Surrogate-model predictions

Within ML-estimated r2SCAN+rVV10, orthorhombic Cu3Al(100) on a cubic FeNi3(111) substrate is found to have an interfacial work of separation of 4.34 J m⁻².